# ML estimates for possibly hypothetical materials (not first-principles results)

PbTiO3/LaIn0.5Ga0.5O3 heterojunction grown on BaHf0.25Ti0.75O3(001)
functional: an ML model of a dielectric-dependent hybrid+SOC
remark: this method failed a lab check
CBO (second layer − the first layer): 1.72 eV

β-In0.25Al0.75GaO3/β-Ga0.75Al1.25O3 heterojunction grown on β-Ga2O3(−201)
functional: an ML model of a dielectric-dependent hybrid+SOC
remark: this method failed a lab check
CBO (second layer − the first layer): 0.49 eV

SrZrO3/YInO3 on BaHf0.75Ti0.25O3(001)
functional: an ML model of a dielectric-dependent hybrid+SOC
remark: this method failed a lab check
CBO (second layer − the first layer): -0.64 eV

Pb0.5Ba0.5SnO3/SrHfO3 heterojunction grown on SrZr0.25Sn0.75O3(001)
functional: an ML model of a dielectric-dependent hybrid+SOC
remark: this method failed a lab check
CBO (second layer − the first layer): 2.87 eV

BiLu0.5Al0.5O3/La0.5Y0.5Al0.25Sc0.75O3 heterojunction grown on Ba0.5Ca0.5Zr0.5Hf0.5O3(001)
functional: an ML model of a dielectric-dependent hybrid+SOC
remark: this method failed a lab check
CBO (second layer − the first layer): 2.27 eV

β-AlGa0.75In0.25O3/β-Ga0.5Al1.5O3 heterojunction grown on β-Al1.25Ga0.75O3(001)
functional: an ML model of a dielectric-dependent hybrid+SOC
remark: this method failed a lab check
CBO (second layer − the first layer): 0.90 eV

Pb0.5Sr0.5TiO3/BaTi0.75Zr0.25O3 heterojunction grown on BiInO3(001)
functional: an ML model of a dielectric-dependent hybrid+SOC
remark: this method failed a lab check
CBO (second layer − the first layer): -0.10 eV

BaZr0.25Hf0.75O3/LaLu0.75In0.25O3 heterojunction grown on PbZrO3(001)
functional: an ML model of a dielectric-dependent hybrid+SOC
remark: this method failed a lab check
CBO (second layer − the first layer): 1.17 eV

β-Al1.25In0.5Ga0.25O3/β-Al0.75In0.25GaO3 on β-Al0.5Ga1.5O3(010)
functional: an ML model of a dielectric-dependent hybrid+SOC
remark: this method failed a lab check
CBO (second layer − the first layer): 0.16 eV

β-Al0.5In0.25Ga1.25O3/β-Al0.75Ga1.25O3 on β-Al1.5Ga0.5O3(001)
functional: an ML model of a dielectric-dependent hybrid+SOC
remark: this method failed a lab check
CBO (second layer − the first layer): 0.59 eV

Sr0.5Pb0.5Zr0.75Sn0.25O3/LaScO3 on SrHf0.25Ti0.75O3(001)
functional: an ML model of a dielectric-dependent hybrid+SOC
remark: this method failed a lab check
CBO (second layer − the first layer): 1.34 eV

β-Al1.25In0.25Ga0.5O3/β-AlGa0.5In0.5O3 heterojunction grown on β-Al1.25Ga0.75O3(010)
functional: an ML model of a dielectric-dependent hybrid+SOC
remark: this method failed a lab check
CBO (second layer − the first layer): -0.83 eV

Ca0.5Pb0.5Zr0.5Ge0.5O3/NaSbO3 on SrHfO3(001)
functional: an ML model of a dielectric-dependent hybrid+SOC
remark: this method failed a lab check
CBO (second layer − the first layer): -3.14 eV

LaAl0.5Ga0.5O3/AgTaO3 on LSAT(001)
functional: an ML model of a dielectric-dependent hybrid+SOC
remark: this method failed a lab check
CBO (second layer − the first layer): -1.86 eV

KNbO3/Ba0.5Sr0.5Zr0.25Sn0.75O3 heterojunction grown on SrTiO3(001)
functional: an ML model of a dielectric-dependent hybrid+SOC
remark: this method failed a lab check
CBO (second layer − the first layer): 2.09 eV

KNb0.75Ta0.25O3/PbGe0.5Ti0.5O3 heterojunction grown on BaZr0.5Ti0.5O3(001)
functional: an ML model of a dielectric-dependent hybrid+SOC
remark: this method failed a lab check
CBO (second layer − the first layer): 0.78 eV